Throughout this document, values are a machine-learned model's estimates of what the named functional would produce, not calculations or measurements. Some random noise has been added.

With exchange and correlation described by surrogate r2SCAN, the segregation energy per atom (most stable interface position minus a position inside the semiconductor) for interstitial N at the interface of Ge(001) with an overlayer of Nb (bcc) (remark: an idealized interface) is -4.5 eV.
With the surrogate r2SCAN functional, the bulk-to-interface transfer energy (dopant energy at the best interface site minus that in the semiconductor) for the amorphous Al0.6Nd0.4O1.5/Si(001) interface with substitutional Zn on the Si site (remark: an idealized interface; a learned potential made the glass) works out to 0.2 eV.
As for an extra Pt atom between lattice sites at the buried interface of HfRh3-covered Si(111) (remark: an idealized interface), the best-site segregation energy with surrogate r2SCAN comes out at -3.52 eV.
Note that the surrogate r2SCAN energy of segregation (dopant at the optimal interface site minus dopant in the semiconductor) for Li at an interstitial site located at the Si(001)/amorphous Zr0.7La0.3O1.85 boundary (remark: an idealized interface; a learned potential made the glass) is -1.7 eV.
The surrogate r2SCAN number for the dopant segregation energy of an interface between TaNi2Ga and Si(110) containing the N_i defect (remark: an idealized interface) is -1.26 eV.
Applied to the F interstitial at the junction of Na and SiGe(110) (remark: an idealized interface), surrogate r2SCAN gives the segregation energy (negative when the best interface site is more stable than a site inside the semiconductor) as -3.1 eV.
In this work, the segregation energy (dopant energy at the best interface site minus that inside the semiconductor) for a single Cu interstitial at the interface between Hf5Si3 and Ge(110) (remark: an idealized interface) at the surrogate r2SCAN level is -1.5 eV.
Surrogate r2SCAN predicts the segregation energy (energy change on moving the dopant from inside the semiconductor to its most stable interface site) for the Tl (hcp)/Ge(001) heterointerface hosting S at an interstitial site (remark: an idealized interface) to be about -2.8 eV.
For substitutional Sn on the Si site at an interface site in the Ti/Si(001) stack (remark: an idealized interface), the interface segregation energy (referenced to the dopant inside the semiconductor, negative if the best interface site attracts it) expected from surrogate r2SCAN is -0.4 eV.
As for interstitial O where amorphous Al2Hf2O7 meets Si(001) (remark: an idealized interface; a learned potential made the glass), the bulk-to-interface segregation energy with surrogate r2SCAN comes out at about -1.45 eV.
